- BeSnO3 in C2/c, No. 15: ML-HSEsol formation energy per atom -2.14 eV per atom
- Pd3RhIn in P-1: ML-r2SCAN formation energy per atom -0.27 eV per atom
- Sc2CuB6Pd12Au in I4mm, No. 107: ML-r2SCAN formation energy per atom -0.44 eV per atom
- Ba3NI3 in C2/m, No. 12: ML-r²SCAN+rVV10 formation energy per atom -1.72 eV per atom
- Bi3ScO6 in Ia-3: ML-r²SCAN+rVV10 formation energy per atom -1.89 eV per atom
- MgPd2Pb2 in P-6m2, No. 187: ML-r2SCAN formation energy per atom -0.33 eV per atom
- Na2AlCrNi2F12 in P-1: ML-r²SCAN+U formation energy per atom -3.01 eV per atom
- ZnAu2(SO4)4 in Fdd2: ML-r2SCAN formation energy per atom -1.13 eV per atom
- C4H12F2Ga2N2O8P2 in P-1, No. 2: ML-r²SCAN+rVV10 formation energy per atom -1.23 eV per atom
- Nb2Si3Ir in P6_3/mmc, No. 194: ML-r2SCAN formation energy per atom -0.61 eV per atom
- CaSnY2Te4 in P4/mmm, No. 123: ML-r²SCAN+rVV10 formation energy per atom -1.41 eV per atom
- CaZr2Mn2In11Cu2 in Fm-3m, No. 225: ML-r2SCAN formation energy per atom -0.22 eV per atom
- Se8F18N2O9 in P2/c, No. 13: ML-r²SCAN+rVV10 formation energy per atom -1.26 eV per atom
- Y6MgS8 in P4/mmm, No. 123: ML-r2SCAN formation energy per atom -2.24 eV per atom
- Ni3Zn2 in R-3m: ML-r2SCAN formation energy per atom -0.12 eV per atom
- Sn2SrS3 in Cmc2_1, No. 36: ML-r²SCAN+rVV10 formation energy per atom -1.11 eV per atom